These calculated values have been blurred a little, so none is exact

[approximate DFT (r2SCAN)] bulk 2H-WSe2 [P6_3/mmc], interstitial As diffusion, neutral charge state, unpaired electrons: 1: energy barrier for migration within the (0 0 1) plane = 0.81 eV
[approximate DFT (r2SCAN)] rutile GeO2 [P4_2/mnm], interstitial C diffusion, 2+ charge state: 3D migration energy barrier E_m = 2.79 eV
[approximate hybrid DFT (HSE06)] orthorhombic YF3 [Pnma], interstitial Zn diffusion, neutral charge state: migration barrier along [0 1 0] = 0.02 eV
[approximate DFT (r2SCAN)] fluorite-type CaF2 [Fm-3m], interstitial Ga diffusion, 1+ charge state: 3D migration energy barrier E_m = 1.57 eV
[approximate DFT (r2SCAN)] tetragonal SrTiO3 [I4/mcm], interstitial Ta diffusion, 5+ charge state: 3D migration energy barrier E_m = 3.45 eV
[approximate DFT (r2SCAN)] cuprite Cu2O [Pn-3m], interstitial Au diffusion, 1- charge state (remark: The lowest form's or the saddle's largest moves, in the smaller cell and then in HSE06, add up to over 0.8 Å, so HSE06's value is less sure): 3D migration energy barrier E_m = 0.72 eV
[approximate hybrid DFT (HSE06)] HfO2 [Pca21], Ar migration by the interstitial mechanism, polar orthorhombic, charge 0: migration barrier along [1 0 0] = 1.05 eV
[approximate DFT (r2SCAN)] Ni [Fm-3m], Au migration by the vacancy mechanism, fcc, on Ni's site, paired with a vacancy of Ni: 3D migration energy barrier E_m = 1.19 eV
[approximate hybrid DFT (HSE06)] bixbyite Sc2O3 [Ia-3], vacancy-assisted diffusion of substitutional Zr on Sc sites, 2- charge state: 3D migration energy barrier E_m = 3.05 eV
[approximate DFT (r2SCAN)] zinc-blende BAs [F-43m], interstitial Ge diffusion, neutral charge state: 3D migration energy barrier E_m = 2 eV
[approximate DFT (r2SCAN)] rhombohedral YOF [R-3m], interstitial Zn diffusion, neutral charge state: energy barrier for migration within the (0 0 1) plane = 0.74 eV
[approximate DFT (r2SCAN)] garnet Y3Al5O12 [Ia-3d], interstitial Cl diffusion, 1+ charge state: 3D migration energy barrier E_m = 1.33 eV
[approximate DFT (r2SCAN)] hcp Ti [P6_3/mmc], vacancy-assisted diffusion of substitutional Pt on Ti sites: energy barrier for migration within the (0 0 1) plane = 1.01 eV
[approximate DFT (r2SCAN)] zinc-blende GaP [F-43m], vacancy-assisted diffusion of substitutional Zn on Ga sites, 4- charge state (remark: The guest and the vacancy have formal charges of one sign, so they may repel, and be kept together only by the definition): 3D migration energy barrier E_m = 2.42 eV
[approximate hybrid DFT (HSE06)] tetragonal ZrO2 [P4_2/nmc], vacancy-assisted diffusion of substitutional F on O sites, 3+ charge state (remark: The guest and the vacancy have formal charges of one sign, so they may repel, and be kept together only by the definition): energy barrier for migration within the (0 0 1) plane = 0.64 eV
[approximate hybrid DFT (HSE06)] diamond-cubic Si [Fd-3m], interstitial Ta diffusion, neutral charge state, unpaired electrons: 1 (remark: If the spin changes on the way, to 3 unpaired electrons, the barrier in r2SCAN could be as low as 2.43 eV; If the spin changes on the way, to 3 unpaired electrons, the barrier in HSE06 could be as low as 2.36 eV): 3D migration energy barrier E_m = 2.7 eV